Estimates for ideal, clean interfaces

formula & method & interface separation energy [J m-2] \\
\hline
cubic Co$_2$MnGa(111) covered by L21 Co$_2$FeAl(100) & ML-estimated r²SCAN+rVV10 & 5.01 \\